crystal; space group; functional; Poisson ratio
AlY3Cu4; I4/mmm, tetragonal; ML-r2SCAN meta-GGA; 0.33
Zr2Ir4TiHf; P4/mmm, tetragonal; ML-r2SCAN meta-GGA; 0.35
AgSbMo2S6; P-1, triclinic; ML-r2SCAN+rVV10; 0.29
HfPd9Cu2; P4/mmm; ML-r2SCAN meta-GGA; 0.37
Zr2TaFeGe2; Immm; ML-r2SCAN meta-GGA; 0.27
Sr15La5Al2Ga3Si10; Pm; ML-r2SCAN meta-GGA; 0.23
Ag16Mn3Ta21Sb8; Pm-3m, cubic; ML-r2SCAN meta-GGA; 0.34
Bi5Y3O8I8; P-6m2, hexagonal; ML-r2SCAN+rVV10; 0.26
LiH5C3O4; P21/c; ML-r2SCAN meta-GGA; 0.31
MoAsGa2; P4/mmm, tetragonal; ML-r2SCAN meta-GGA; 0.29
PtV5P6O24; P1, triclinic; ML-r2SCAN+U; 0.35
PtCu3Mg3O8; R-3m, rhombohedral; ML-r2SCAN+U; 0.30
CrTa2Se6; P-1; ML-r2SCAN+rVV10; 0.24
Nb4Mo4Ti; I4/mmm, tetragonal; ML-r2SCAN meta-GGA; 0.36
Rh4Zn2Mg2Th3La3; I-4, tetragonal; ML-r2SCAN meta-GGA; 0.37
NbMnC2; R-3m, rhombohedral; ML-r2SCAN meta-GGA; 0.23
AuLa2Ge; P4/mmm, tetragonal; ML-r2SCAN meta-GGA; 0.34
Zn2W; P63/mmc; ML-r2SCAN meta-GGA; 0.27
CuPtLa; P-6m2, hexagonal; ML-r2SCAN meta-GGA; 0.42
Ra2Sn3HP6O22; P-1; ML-r2SCAN+U; 0.26
RuMnNbSi; F-43m, cubic; ML-r2SCAN meta-GGA; 0.29
C12H20N12Na2SrO18; P-1, triclinic; ML-r2SCAN+rVV10; 0.34
W2Ti2C3; Amm2, orthorhombic; ML-r2SCAN meta-GGA; 0.23
InVHfSrO7; Pm, monoclinic; ML-r2SCAN meta-GGA; 0.31
Sn2Ti25P6C18; Pbam, orthorhombic; ML-r2SCAN meta-GGA; 0.22
MoMnBaS6; P312, trigonal; ML-r2SCAN+U; 0.33
InAu4As2Te; I4/mmm, tetragonal; ML-r2SCAN meta-GGA; 0.39
ZnCoGa4; P4/mmm, tetragonal; ML-r2SCAN meta-GGA; 0.32
Pt2Ga13Zn3Sc12; Imm2, orthorhombic; ML-r2SCAN meta-GGA; 0.23
Sc2Mg3P3; Immm, orthorhombic; ML-r2SCAN meta-GGA; 0.25
Ti4Co3Pt3; I4/mmm; ML-r2SCAN meta-GGA; 0.33
Zr5Gd5Si12; P21/c, monoclinic; ML-r2SCAN meta-GGA; 0.22